Machine-learning estimates, not calculations

compound & theory & remark & result \\
\hline
Ta$_{2}$Se(001)/CuAu(110) interface & estimated r2SCAN+rVV10 & - & interface separation energy 0.9 J m-2 \\
Os(10$\bar{1}$0)/Ta$_{4}$AlC$_{3}$(0001) interface & estimated r2SCAN+rVV10 & - & interface separation energy 6.3 J m-2 \\
RuAl(110)/rhombohedral InSe(0001) interface & estimated r2SCAN+rVV10 & this method failed a lab check: work of separation & interface separation energy 1 J m-2 \\
Nb$_{2}$GaC(0001)/LaRu$_{2}$(111) interface & estimated r2SCAN+rVV10 & - & interface separation energy 3.2 J m-2 \\
Sc(0001) on MoC(10$\bar{1}$1) & estimated r2SCAN+rVV10 & this method has passed no lab check, and failed one on pairs that react & work of interfacial separation per unit area 3.8 J m-2 \\
HfH$_{2}$(101)/Cr$_{2}$O$_{3}$(01$\bar{1}$2) interface & estimated r2SCAN+rVV10 & this method failed a lab check: work of separation & interface separation energy 2.3 J m-2 \\
Ti$_{6}$O(0001)/WC(11$\bar{2}$0) interface & estimated r2SCAN+rVV10 & - & interface separation energy 6.4 J m-2 \\
P6/mmm BaAg5(11-21) on Pm-3m ErMg(110) & estimated r2SCAN+rVV10 & - & interface separation energy 1.9 J m-2 \\
Ni(111) on TiO2-terminated SrTiO$_{3}$(001) & estimated r2SCAN+rVV10 & this method failed a lab check: a work of adhesion's change between two substrates & work of interfacial separation per unit area 1.5 J m-2 \\
CoPt(100)/Pd$_{3}$Te$_{2}$(010) interface & estimated r2SCAN+rVV10 & - & interface separation energy 3.2 J m-2 \\
Fddd TiSi2(001) on P4/nmm HfSiS(001) & estimated r2SCAN+rVV10 & - & interface separation energy 0.9 J m-2 \\
BaAg$_{5}$(10$\bar{1}$0)/AlB$_{2}$(10$\bar{1}$2) interface & estimated r2SCAN+rVV10 & - & interface separation energy 1.7 J m-2 \\
Fm-3m Fe3Al(100) on Fm-3m Cu(111) & estimated r2SCAN+rVV10 & - & interface separation energy 3.1 J m-2 \\
YNiBi(110)/ScPtSb(110) interface & estimated r2SCAN+rVV10 & - & interface separation energy 3 J m-2 \\
Pnma Sb2S3(100) on Fm-3m CdF2(110) & estimated r2SCAN+rVV10 & - & interface separation energy 0.5 J m-2 \\
CaTiO$_{3}$(010)/triclinic HfZrO$_{4}$(001) [baddeleyite (001)] interface & estimated r2SCAN+rVV10 & - & interface separation energy 2.3 J m-2 \\
Pd(110)/LaTaO$_{4}$(100) interface & estimated r2SCAN+rVV10 & this method failed a lab check: work of separation & interface separation energy 1.5 J m-2 \\
MnAs(10$\bar{1}$0)/ZrSi(010) interface & estimated r2SCAN+rVV10 & - & interface separation energy 1.8 J m-2 \\
AgScO$_{2}$(0001)/BaH$_{2}$(001) interface & estimated r2SCAN+rVV10 & - & interface separation energy 2.3 J m-2 \\
NaNO$_{3}$(10$\bar{1}$4)/SeO$_{2}$(100) interface & estimated r2SCAN+rVV10 & - & interface separation energy 0.3 J m-2 \\
Pt(100)/Sn(100) interface & estimated r2SCAN+rVV10 & - & interface separation energy 3.7 J m-2 \\
Ni(111)/CaMg$_{2}$As$_{2}$(10$\bar{1}$1) interface & estimated r2SCAN+rVV10 & this method failed a lab check: work of separation & interface separation energy 1.5 J m-2 \\
V$_{3}$Sn(100)/Ag$_{2}$BaSnS$_{4}$(001) interface & estimated r2SCAN+rVV10 & this method failed a lab check: work of separation & interface separation energy 2.4 J m-2 \\
NbIr$_{3}$(100)/Ir$_{3}$Ge$_{7}$(100) interface & estimated r2SCAN+rVV10 & - & interface separation energy 4 J m-2 \\
Cu(100)/NiGe(101) interface & estimated r2SCAN+rVV10 & - & interface separation energy 3 J m-2 \\
Mo$_{2}$GaC(0001)/MnSe(100) interface & estimated r2SCAN+rVV10 & this method failed a lab check: work of separation & interface separation energy 2.3 J m-2 \\
Zr(0001) on KTaO$_{3}$(110) & estimated r2SCAN+rVV10 & this method failed a lab check: a work of adhesion's change between two substrates & work of interfacial separation per unit area 2.2 J m-2 \\
ThGe(100)/cubic CdS(110) interface & estimated r2SCAN+rVV10 & this method failed a lab check: work of separation & interface separation energy 1 J m-2 \\
AlGaN$_{2}$(110) [wurtzite (10-10)]/Ca$_{2}$ZnN$_{2}$(110) interface & estimated r2SCAN+rVV10 & - & interface separation energy 1.4 J m-2 \\
Pd(110)/Zr$_{5}$Te$_{4}$(100) interface & estimated r2SCAN+rVV10 & - & interface separation energy 3.2 J m-2 \\
P63/mmc Hf2S(0001) on F-43m TiNiSn(110) & estimated r2SCAN+rVV10 & this method failed a lab check: work of separation & interface separation energy 3.8 J m-2 \\
TbZn(110)/Zr$_{5}$Al$_{3}$C(10$\bar{1}$0) interface & estimated r2SCAN+rVV10 & - & interface separation energy 2.4 J m-2 \\